Estimates, from a fitted model

For each compound: ML-estimated total thermal conductivity [W/mK]; ML-estimated melting point T_m [K]; ML-estimated Debye temperature [K]
AgLuMo2O8 | 1.84 1284 290
palladium iron oxide (Pd0.3Fe0.7O) | 8.7 1527 420
zinc lead selenide (Zn2Pb3Se5) | 0.63 1078 170
Pt2Ru intermetallic (No. 70) | 79 2050 350
P-3m1 Hf0.99Cu0.01S2 | 7.4 1813 230
Sr2Ge0.56Si0.44 | 0.75 1396 230
scandium cobalt antimonide (ScCoSb) | 4.63 1598 340
hafnium scandium carbide (Hf0.97Sc0.03C) | 32.6 4046 570
KZnBi intermetallic | 2.11 911 170
K3Sb0.04Ta2.96Si2O13 (No. 189) | 2.06 1693 450
RbAsS2 | 1.19 698 160
ErS4As | 2.23 1194 250
chromium platinum antimonide (CrPtSb) | 10.8 1408 230
GeTe1.4S0.6 | 1.58 765 170
Pb0.9Ba0.1O | 1.39 1109 170
samarium niobium oxide (Sm3NbO7) | 0.97 2320 430